Estimates from a network trained on simulations for materials that may not exist (not calculations).

Q: What does ML-r²SCAN give for the N2 O4 Si7(001) surface (space group P2$_{1}$) (from the bulk band edges)?
A: The E$_{vac}$ − E$_{VBM}$ is 5.52 eV.

Task: estimate the ML model of a dielectric-dependent hybrid + SOC result for the SrZrO$_{3}$–La$_{0.5}$Y$_{0.5}$ScO$_{3}$ heterointerface, (001) orientation, at the in-plane lattice constant of La$_{0.5}$Y$_{0.5}$LuO$_{3}$ (remark: this method failed a lab check).
Answer: conduction band step from SrZrO$_{3}$ to La$_{0.5}$Y$_{0.5}$ScO$_{3}$ 0.76 eV

Q: What does ML-r2SCAN+rVV10 give for the As1 Be1 In10 P3 Te10(010) surface (space group Pmn2$_{1}$)?
A: The E$_{vac}$ − E$_{VBM}$ is 5.28 eV.

Q: What does ML-r2SCAN+rVV10 with HSE06 band edges give for the Tl(0001)–wolframite-type MgWO$_{4}$(010) interface?
A: The Schottky barrier to the conduction band is 0.62 eV.

Task: estimate the ML-r2SCAN+rVV10 result for body-centered cubic Na(111) on top of InSe(0001) (P6$_{3}$/mmc) (remark: this method failed a lab check).
Answer: work of separation per unit area 0.67 J/m^2

Task: estimate the ML-r2SCAN+rVV10 with HSE06 band edges result for trigonal CaI$_{2}$(0001) with a hexagonal BeO(10-10) overlayer.
Answer: valence band step from CaI$_{2}$ to BeO -1.57 eV

Task: estimate the ML-r2SCAN+rVV10 result for tetragonal MoO$_{2}$(001) on top of tetragonal Ba$_{3}$TiS$_{5}$(001) (remark: this method failed a lab check).
Answer: work of separation per unit area 1.17 J/m^2

Task: estimate the ML-DD-RSH-CAM result for an As substitutional on P (As$_{P}$) in Cd1 Mg1 P2 Sr1 (space group P2$_{1}$/c) (remark: further charges may be stable).
Answer: (0/-) level relative to the valence band maximum 2.14 eV

Q: What does ML-HSE06 + SOC give for the Zn$_{0.4375}$Cd$_{0.5625}$Se$_{0.625}$Te$_{0.375}$–MgTe heterointerface, (110) orientation, at the in-plane lattice constant of InP (remark: this method failed a lab check)?
A: The conduction band step from Zn$_{0.4375}$Cd$_{0.5625}$Se$_{0.625}$Te$_{0.375}$ to MgTe is 0.89 eV.

Task: estimate the ML-r²SCAN result for barium magnesium tungstate (space group C2/m).
Answer: static ε$_{r}$ 21.5

Task: estimate the ML-r²SCAN result for Pd2 Pt9 Sb1 (space group P-3m1).
Answer: B$_{0}$ 234 GPa

Q: What does ML-r²SCAN give for the Cs1 F6 Fr2 Sc1(311) surface (space group Fm-3m)?
A: The E$_{vac}$ − E$_{VBM}$ is 6.64 eV.

Task: estimate the ML-r2SCAN+rVV10 result for Ag1 Sc1 Te4 Zn2 (space group I-42m).
Answer: r2SCAN-BTE orientationally averaged lattice thermal conductivity at room temperature in the isotopically pure limit 1.68 W/m·K

Task: estimate the ML-HSE result for the Gd9 O14 Tl1(11-20) surface (space group R3m) (from the bulk band edges).
Answer: E$_{vac}$ − E$_{VBM}$ 4.46 eV

Q: What does ML-r²SCAN give for Ba2 Cs2 Na3 Te2 (space group R-3m)?
A: The α$_{V}$/3 at room temperature is 28.4 ppm/°C.

Q: What does an ML model of the study of a defect (r2SCAN, against HSE06's band edges, with one trapped carrier's self-interaction removed) give for a C substitutional on S (C$_{S}$) in magnesium sulfide (space group Fm-3m) (remark: further charges may be stable)?
A: The energy of formation of the defect with the Fermi energy at the gap centre, in the growth limit that favours it is 3.27 eV.

Q: What does an ML model of the study of a defect (r2SCAN, against HSE06's band edges) give for a Fe substitutional on Ni (Fe$_{Ni}$) in Mg6 Ni1 O8 (space group Fm-3m) (remark: further charges may be stable)?
A: The energy of formation of the defect with the Fermi energy at the gap centre, in the growth limit that favours it is 0.22 eV.

Task: estimate the ML-r2SCAN with HSE06 band edges result for NbSi$_{2}$ on top of c-BN(110) (remark: this method failed a lab check).
Answer: Schottky barrier to the conduction band 2.83 eV

Q: What does ML-r2SCAN+rVV10 give for amorphous Si$_{44}$B$_{30}$C$_{18}$H$_{8}$ (at.%, density 2.579 g/cm³) (remark: a learned potential made the glass)?
A: The formation energy per atom is 0.26 eV atom⁻¹.

Task: estimate the ML-r²SCAN result for the Ge8 Mg1 Ni8 Pd7(102) surface (space group Pnma).
Answer: electron work function 4.58 eV

Q: What does ML-HSE give for Ag3 F8 Ge1 (space group C222)?
A: The predicted bandgap is 0.04 eV.

Task: estimate the ML-r2SCAN+rVV10 result for amorphous Y13Sb35As10Te42 (remark: a learned potential made the glass).
Answer: volumetric mass density 5.72 g/cc

Task: estimate the ML-r²SCAN result for a neutral N vacancy (V$_{N}$) in C3 Mg9 N2 (space group Pnnm) (N-rich limit).
Answer: E$_{form}$ 3.45 eV

Task: estimate the ML-DD-RSH-CAM result for a N vacancy (V$_{N}$) in Be1 Cu3 Ga6 N17 Si7 (space group Pna2$_{1}$) (remark: further charges may be stable).
Answer: (+/0) level relative to the valence band maximum 2.69 eV